Compound, Theory, Remark, Unrelaxed W_ad [J/m²]
Rh3Au on amorphous ZrO2, ML-r2SCAN, a learned potential made the glass, 1.2